Properties predicted by machine learning for materials that may not exist (not first-principles results).

ML-r²SCAN gives a dilute Mg solute in Ti (space group P63/mmc) an E_sol relative to the pure solute element of 0.65 eV.